Surrogate-model predictions

| Crystal | Space group | System | Functional | Remark | Result |
|---|---|---|---|---|---|
| o-HfO2 | Pca21 | complex of a single Y atom replacing Hf and Li at an interstitial site at nearest-neighbour separation | ML-HSE06 | shallow levels aren't counted | +1/0 ionization level above the VBM 0.46 eV |
| zinc-blende InP | - | Ge_In substitution paired with a K_i interstitial | ML-HSE06 | - | stabilization energy of the pair in Ge_In(+1) + K_i(+1) + 2 e⁻ → Ge_In–K_i(0) -0.25 eV |
| θ-Al2O3 | - | nearest-neighbor pair of a nickel interstitial and a molybdenum atom occupying an aluminum site | ML-predicted HSE06 | - | binding energy when E_F lies at mid-gap 0.33 eV |
| fluorite CaF2 | - | substitutional S on the F sublattice diffusing with a F vacancy [0] | surrogate r2SCAN | - | migration energy 1.72 eV |
| β-Ga2O3 | C2/m | 1NN complex of Si on the Ga sublattice with substitutional Fe on the Ga site | ML-estimated HSE06 | shallow levels aren't counted | +2/+1 level, VBM-referenced 0.39 eV |
| 2H-AlN | - | first-neighbour pair formed by one Fe atom in an interstitial position and Sr substituting for Al | estimated HSE06 | shallow levels aren't counted | 0/-1 ionization level above the VBM 4.03 eV |
| zinc-blende AlAs | - | vacancy-assisted Ta on Al sites (with V_Al) [-4] | ML-predicted r2SCAN | - | rate-limiting migration barrier 2.17 eV |
| HfSiO4 | I41/amd | interstitial C next to interstitial Cu | ML-HSE06 | shallow levels aren't counted | ε(+2/+1) above the valence band maximum 2.82 eV |